Properties predicted by machine learning (not first-principles results)

When Ac16I35Br5Cl8 (P-1, no. 2) is calculated with ML-r²SCAN+SOC, the CB spin-splitting coefficient α is 0.000 eV Å.

When C7H7NO3Zn (C2, no. 5) is calculated with ML-r²SCAN+SOC, the CB spin-splitting coefficient α is 0.064 eV Å.

We ran ML-r²SCAN+SOC on (C2H6OSe)(CH2Cl2) (P-1, no. 2) and found that its CB spin-splitting coefficient α is 0.000 eV Å.

We ran ML-r²SCAN+SOC on CsSc2F7 (Cmmm) and found that its CB spin-splitting coefficient α is 0.000 eV Å.

When CrW2Se3O6 (I-4, no. 82) is calculated with ML-r²SCAN+SOC, the CB spin-splitting coefficient α is 0.185 eV Å.

When Ba6Al3N2Cl15 (Pmn21, no. 31) is calculated with ML-r²SCAN+SOC, the CB spin-splitting coefficient α is 0.063 eV Å.

We ran ML-r²SCAN+SOC on sodium hafnate (Na2HfO3) (C2/c, no. 15) and found that its CB spin-splitting coefficient α is 0.000 eV Å.

When Ge3Mo2At6Br6 (P-3m1, no. 164) is calculated with ML-r²SCAN+SOC, the CB spin-splitting coefficient α is 0.000 eV Å.

We ran ML-r²SCAN+SOC on LuCrS2Br2 (P-3) and found that its CB spin-splitting coefficient α is 0.000 eV Å.

When Ca2CdSn3Te6 (C2/m) is calculated with ML-r²SCAN+SOC, the CB spin-splitting coefficient α is 0.000 eV Å.

When the magnesium zirconium selenide Mg4Zr3Se10 (I4/mmm, no. 139) is calculated with ML-r²SCAN+SOC, the CB spin-splitting coefficient α is 0.000 eV Å.

When barium zinc oxysulfide (BaZnOS) (Pnma, no. 62) is calculated with ML-r²SCAN+SOC, the CB spin-splitting coefficient α is 0.000 eV Å.

When the lanthanum copper sulfide La2CuS4 (P21/c, no. 14) is calculated with ML-r²SCAN+SOC, the CB spin-splitting coefficient α is 0.000 eV Å.

We ran ML-r²SCAN+SOC on the barium lanthanum oxide BaLa2O4 (Cmcm, no. 63) and found that its CB spin-splitting coefficient α is 0.000 eV Å.

When hafnyl sulfate (HfO(SO4)) (Pnma, no. 62) is calculated with ML-r²SCAN+SOC, the CB spin-splitting coefficient α is 0.000 eV Å.

When the potassium rubidium zinc oxide K2Rb4Zn2O5 (C2/m, no. 12) is calculated with ML-r²SCAN+SOC, the CB spin-splitting coefficient α is 0.000 eV Å.